Estimates, from a fitted model

ML-estimated shear modulus [GPa]:
HoSi2Ge | 52
La2YGe4Ru4 | 56
Au0.9Ru0.1 | 30.4
I4/mmm Y2SrAl2O7 | 110
Ia-3d Mn1.63Pd0.8Fe0.47Ca0.12Al1.98Si3O12 | 96
HfWFe | 87
Ba8Cu10.76GaGe34.24 | 31.6
Y0.98Co0.02CrO3 | 105
Pm-3m LiNiF3 | 46.0
Mo5P4 | 123
Nb2SiC | 116